Estimates for ideal, clean interfaces

Task: estimate the ML-estimated r2SCAN+rVV10 result for TiSi2(010) (Cmcm)/La(110) (Fm-3m).
Answer: work of separation 3.08 J/m²

Q: What does ML-estimated r2SCAN+rVV10 give for Nb(110)/Sc-terminated ScB2(0001) (remark: this method has passed no lab check, and failed one on pairs that react)?
A: The work of separation is 3.33 J/m².

Q: What does ML-estimated r2SCAN+rVV10 give for ZnS(110) (F-43m)/KF(100) (Fm-3m)?
A: The work of separation is 0.26 J/m².

Q: What does ML-estimated r2SCAN+rVV10 give for NbB(010) (Cmcm)/Ta(111) (Im-3m)?
A: The work of separation is 5 J/m².

Q: What does ML-estimated r2SCAN+rVV10 give for ZrTe3(001) (P2_1/m)/Nb3B4(101) (Immm)?
A: The work of separation is 1.83 J/m².

Q: What does ML-estimated r2SCAN+rVV10 give for CaAg(001) (Cmcm)/Ti5Te4(110) (I4/m)?
A: The work of separation is 1.01 J/m².

Task: estimate the ML-estimated r2SCAN+rVV10 result for W(110) on Ni2B(101) (CuAl2 structure) (remark: this method has passed no lab check, and failed one on pairs that react).
Answer: work of separation 5.09 J/m²

Task: estimate the ML-estimated r2SCAN+rVV10 result for P-6m2 TaN(10-10) on P6/mmm TaB2(0001).
Answer: work of separation 3.76 J/m²

Task: estimate the ML-estimated r2SCAN+rVV10 result for ErMg(111) (Pm-3m)/Tm(0001) (P6_3/mmc).
Answer: work of separation 2.35 J/m²

Q: What does ML-estimated r2SCAN+rVV10 give for InGaO3(0001) (P6_3/mmc)/YPO4(110) (I4_1/amd)?
A: The work of separation is 0.99 J/m².

Task: estimate the ML-estimated r2SCAN+rVV10 result for Mg(0001) (P6_3/mmc)/VB2(10-11) (P6/mmm).
Answer: work of separation 2.27 J/m²

Q: What does ML-estimated r2SCAN+rVV10 give for Re(0001)/B-terminated Ta2B(001) (remark: this method has passed no lab check, and failed one on pairs that react)?
A: The work of separation is 5.56 J/m².

Q: What does ML-estimated r2SCAN+rVV10 give for Fe4N(100) (Pm-3m)/ZnO(11-20) (P6_3mc) (remark: this method failed a lab check: work of separation)?
A: The work of separation is 2.36 J/m².

Task: estimate the ML-estimated r2SCAN+rVV10 result for PrPt2(110) (Fd-3m)/LaScO3(100) (Pnma) (remark: this method failed a lab check: work of separation).
Answer: work of separation 1.8 J/m²

Task: estimate the ML-estimated r2SCAN+rVV10 result for Sr2Ru3O10(100) (C2/m)/C(110) (Fd-3m) (remark: this method failed a lab check: work of separation).
Answer: work of separation 0.51 J/m²

Task: estimate the ML-estimated r2SCAN+rVV10 result for Sr3SnO(100) (Pm-3m)/HfO2(001) (Pbca) (remark: this method failed a lab check: work of separation).
Answer: work of separation 1.88 J/m²